GaAg3SiO5 (P1, triclinic) | ML-DFT-HSE06 | high-frequency dielectric constant 3.89
ZrO3 (P21/m, monoclinic), at 300 K | ML-r2SCAN+rVV10 | lattice contribution to thermal conductivity in the isotopically pure limit 13.1 W/m·K
AlAu11Li4 (I4/mmm, tetragonal), neutral Li-site vacancy, Li-rich | ML-DFT-r2SCAN | formation energy 1.58 eV
amorphous HfSiOx (Hf:Si = 57:43) | ML-r2SCAN+rVV10 (remark: a learned potential made the glass) | modulus of elasticity in tension 101 GPa
Ta2Zr7N9 (Fm-3m, cubic), N vacancy hopping, path: the easiest | ML-r2SCAN on a learned potential's paths | diffusion energy barrier 2.45 eV
Zr3U4P8 (R-3m, rhombohedral) | ML-DFT-r2SCAN | predicted E_gap 0.00 eV
Ca2Ga2O5(010) covered by hexagonal Co(0001) | ML-r2SCAN+rVV10 (remark: this method failed a lab check) | work of separation W_sep 1.67 J/m²
amorphous Si71Sc29 oxynitride with 33% N | ML-DFT-HSE06 (remark: a learned potential made the glass) | predicted electronic band gap taking tail states into account 4.26 eV
a-Nb0.9Al0.1O2.4 on a Si substrate | ML-r2SCAN with hybrid band edges (remark: a learned potential made the glass; this method failed a lab check) | conduction-edge offset (barrier for electrons) 0.19 eV
Np2KCsBr12 (R3m, rhombohedral) | ML-r2SCAN+rVV10 | hole effective mass m_h* 8.1 m_0
Fe3CuNi12Sn8 (I4/mcm), (111) surface | ML-RPBE | RPBE-calculated chlorine adsorption energy ΔE_Cl* -1.00 eV
RuTh5Sb3 (P63/mcm, hexagonal) | ML-r2SCAN+rVV10 | predicted E_gap 0.00 eV
interface of In0.125Ga0.875As with In0.75Al0.25P grown on GaAs0.625Sb0.375(110) | ML-HSE06 + SOC (remark: this method failed a lab check) | band offset VBM(first layer) − VBM(second layer) 0.62 eV
Y2Si2O7 (C2/m, monoclinic), Te at an interstitial site | an ML model of the study of a defect (r2SCAN, against HSE06's band edges) (remark: further charges may be stable) | ΔH_f of the defect at E_F = E_VBM + E_g/2 in its most favorable growth limit 4.75 eV
ZrGe3 (I4/mmm), neutral Ge vacancy, Ge-rich | ML-DFT-r2SCAN | formation energy 0.32 eV
NiSi on AlGaN2(0001) | ML-DFT-r2SCAN | interfacial energy γ 1.40 J/m²
ZnNiSc2C (P4/mmm, tetragonal), (113) surface plane | ML-DFT-PBEsol | specific surface energy 1.82 J/m²
B5C2 (C2, monoclinic) | ML-DFT-HSE06 | high-frequency dielectric constant 6.82
interface of GaP0.1875Sb0.8125 with Hg0.0625Zn0.125Cd0.8125Se grown on GaSb(110) | ML-HSE06 + SOC (remark: this method failed a lab check) | band offset CBM(second layer) − CBM(first layer) -0.45 eV
ZrNa2SeS2 (C2/m, monoclinic) | ML-r2SCAN+rVV10 | bulk modulus 46.1 GPa
CoZrSc3 (C2/m, monoclinic) | ML-DFT-r2SCAN | plasma frequency 2.17 eV
MgAl2C2(0001) with a CaS(100) overlayer | ML-r2SCAN+rVV10 with HSE06 band edges | band offset VBM(film) − VBM(substrate) -1.93 eV
Ga3CuAs2Se2 (P-4m2, tetragonal), In dopant on a Ga site | ML-r2SCAN with HSE06 band edges (remark: further charges may be stable) | transition level ε(-/0) measured from the VBM 1.29 eV
Fe2Al3Sr2Se2O2F9 (I4/mmm, tetragonal) | ML-DFT-r2SCAN | hole effective mass m_h* 10.4 m_0